Estimates, from a fitted model

Columns: ML-estimated thermal conductivity [W/(m K)]; ML-estimated bulk modulus K [gigapascals]
Ag6MnAl4S10, 0.59 64
PtSiS, 13.4 178
CuCo0.37Sn1.63S4, 1.10 67
Ce0.7V0.3Fe4P12, 12.3 146
Li3NO3, 2.35 39.7
Pd3Nb2S8, 3.90 26.0
KLa3Al3H19, 3.47 46.8
YCr4Sn8, 4.80 75
Si3Mg8Ge, 4.02 55
Mn3Si2O6, 3.07 117
AlNiTm, 17.9 101
SrTmGe, 3.13 52
CoNbGe, 7.4 204
Cu0.94Ni0.06Rh2S4, 3.81 113
AgCeGeSe4, 0.82 41.2
Ag2ZnSi2Se6, 0.498 43.0